Surrogate-model predictions

When the complex formed by an interstitial vanadium atom and an interstitial vanadium atom in monoclinic hafnia in P21/c, monoclinic is calculated with ML-predicted hybrid DFT (HSE06) (remark: shallow levels aren't counted), the transition level above valence band (+4/+3) is 2.66 eV.